Values estimated by a neural network for known or invented materials (not first-principles results):

TaN(100)/ML WSSe (S side down) | ML-r²SCAN+rVV10 with HSE06 band edges (remark: this method failed a lab check) | electron injection barrier: 0.4 eV
Zr6PtSi2 in P-62m, (21-30) surface | ML-DFT (r2SCAN) | surface formation energy: 2.0 J/m2
Mg12Tc3Ni9Sb2O32 in I-43m, at 300 K | ML-r²SCAN+U | isotopically pure κ_ph: 10 W m-1 K-1
triclinic Al7As8InS16Zn16 in P-1 | an ML model of an optimally tuned hybrid with spin-orbit coupling | estimated energy gap: 2.6 eV
Zr3Ti3Sn6Pb2O20 in P4mm | ML-DFT (r2SCAN) | hole effective mass: 1.1 mₑ
orthorhombic GaMn3 (100) in Pmmn | an ML model of the study of adsorption in HSE06 (starting from r²SCAN's structures) | sulfur adsorption energy calculated with the HSE06 hybrid functional: -2.3 eV
Ta2WZn in P4/mmm | ML-DFT (r2SCAN) | estimated energy gap: 0.0 eV
film of a-Ga0.9Sc0.1O0.91N0.39 on GaAs | ML-r²SCAN with hybrid band edges (remark: a learned potential made the glass; this method failed a lab check) | electron barrier height: 0.0 eV
hexagonal K2Se2 (potassium diselenide) in P-62m | ML-r²SCAN+rVV10 | G: 9 GPa
AlF3(01-12) [R-3c] contacted by Na(110) [Im-3m] | ML-r²SCAN+rVV10 with HSE06 band edges (remark: this method failed a lab check) | electron injection barrier: 1.8 eV
Mg5Au4In in P4/mmm | ML-DFT (r2SCAN) | formation energy from the elements: -0.5 eV atom⁻¹
monoclinic Pd2RbSb2 (11-2) in C2/m | ML-DFT (r2SCAN) | surface formation energy: 0.4 J/m2
melt-quenched amorphous Sb10As5Se85 | ML-r²SCAN with HSE06's shift (remark: a learned potential made the glass; this method failed a lab check) | estimated Tauc band gap: 1.3 eV
monolayer SnO on AuAl2(111) | ML-r²SCAN+rVV10 with HSE06 band edges (remark: this method failed a lab check) | electron injection barrier: 1.6 eV
La2O3(01-11) [P-3m1] contacted by HfIr3(110) [Pm-3m] | ML-r²SCAN+rVV10 with HSE06 band edges (remark: this method failed a lab check) | electron injection barrier: 2.1 eV
In(101)/YAlO3(001) | ML-r²SCAN+rVV10 (remark: this method failed a lab check) | interfacial cleavage energy: 0.7 J/m2